Learned estimates of DFT results for real and hypothetical materials:

Formula	Symmetry	Functional	Remark	Result
CsCa₄Hf₃SnMo₂O₁₈	I4mm, tetragonal	ML-r2SCAN	-	conduction-band effective mass 1.4 m₀
β-Al0.75In0.5Ga0.75O3/β-Al0.25In0.5Ga1.25O3 on β-AlIn0.5Ga0.5O3(010)	-	an ML model of a dielectric-dependent hybrid+SOC	this method failed a lab check	E_c(β-Al₀.₂₅In₀.₅Ga₁.₂₅O₃) - E_c(β-Al₀.₇₅In₀.₅Ga₀.₇₅O₃) -0.3 eV
V₅Ru₆Pt	Immm, orthorhombic	ML-r2SCAN	-	formation energy per atom -0.3 eV per atom
BaMgSe₂	P4/nmm, tetragonal	ML-r2SCAN	-	electronic part of the relative permittivity (ε_el) 5.1